These calculated values have been blurred a little, so none is exact.

Within the approximate PBE0 approximation, the (1+/0) thermodynamic transition level above the valence band edge for Sn on Zn's site next to a vacancy of Zn in wurtzite ZnO (P63mc) takes the value 0.8 eV.
Property: (2-/3-) thermodynamic transition level above the valence band edge; system: Si on Zr's site next to Ti on Zr's site in monoclinic ZrO2 (P21/c) (remark: some electrons of Si_Zr–Ti_Zr(-2) may be the host's own; some electrons of Si_Zr–Ti_Zr(-3) may be the host's own); approximate DFT (r2SCAN) value: 4.4 eV.
This section concerns the vacancy-Hf pair (v(Al)–Hf(Al)) in theta-Al2O3 (remark: at or just beyond a band edge in HSE06), whose (2-/3-) thermodynamic transition level above the valence band edge in approximate PBE0 is about 7.33 eV.
Using approximate DFT (r2SCAN), we find that the (2-/3-) thermodynamic transition level above the valence band edge for the N-C pair (N(Ge)–C(Ge)) in diamond-cubic Ge (Fd-3m, #227) is 0.02 eV.
Within the approximate DFT (r2SCAN) approximation, the (1+/0) thermodynamic transition level above the valence band edge for N on Si's site next to interstitial O in diamond cubic Si (Fd-3m) takes the value about -0.4 eV.
Going by approximate PBE0, the (0/2-) thermodynamic transition level above the valence band edge for the H-Al pair (H(i)–Al(Si)) in Si2N2O (Cmc21, #36) should be about 5.26 eV.
With the approximate hybrid DFT (HSE06) functional, the (2-/3-) thermodynamic transition level above the valence band edge for the vacancy-Na pair (v(Zn)–Na(Zn)) in zincite (ZnO) works out to about 1.53 eV.
[approximate PBE0] The (0/1-) thermodynamic transition level above the valence band edge for Mg on Ga's site next to Zn on Ga's site in beta-Ga2O3 (C2/m) is about 1.59 eV.
Approximate DFT (r2SCAN) predicts the (2-/3-) thermodynamic transition level above the valence band edge for the Si-Ca pair (Si(Zr)–Ca(Zr)) in m-ZrO2 (remark: some electrons of Ca_Zr–Si_Zr(-3) may be the host's own) to be 4.52 eV.
Applied to the Hf-Ca pair (Hf(Al)–Ca(Al)) in α-Al2O3 (R-3c, #167), approximate DFT (r2SCAN) gives the (2+/1+) thermodynamic transition level above the valence band edge as about -0.24 eV.
For the (1+/0) thermodynamic transition level above the valence band edge for the C-C pair (C(N)–C(N)) in cubic BN, the approximate PBE0 value is about 0.03 eV.
Evaluating the (2+/1+) thermodynamic transition level above the valence band edge for a C-on-O substitution (C(O)) in ferroelectric orthorhombic HfO2 with approximate DFT (r2SCAN) gives 2.21 eV.
Approximate PBE0 predicts the (0/1-) thermodynamic transition level above the valence band edge for the vacancy-Zr pair (v(O)–Zr(Hf)) in monoclinic HfO2 to be about 5.51 eV.
In the case of the Be-B pair (Be(B)–B(N)) in h-BN (P63/mmc, #194) (remark: B_N–Be_B(+3) may not be converged; B_N–Be_B(+1) may not be converged), the (3+/1+) thermodynamic transition level above the valence band edge from approximate hybrid DFT (HSE06) is about 0.9 eV.
If you need the (1+/0) thermodynamic transition level above the valence band edge for the Sn-Li pair (Sn(Ga)–Li(Ga)) in hexagonal GaN, approximate hybrid DFT (HSE06) gives about 0.24 eV.
Here the (0/2-) thermodynamic transition level above the valence band edge for the H-N pair (H(i)–N(O)) in corundum (Al2O3) is given by approximate DFT (r2SCAN) as 5.8 eV.
